Compound & Theory & Remark & Result \\
\hline
indium (101) on a tungsten disilicide (001) substrate & ML-r²SCAN+rVV10 & this method failed a lab check & interfacial work of separation 1.74 J/m² \\
amorphous 56.2Al$_2$O$_3$·23.4SiO$_2$·20.3HfO$_2$ & ML-r²SCAN+rVV10 & a learned potential made the glass & density ρ 4.06 g/cm³ \\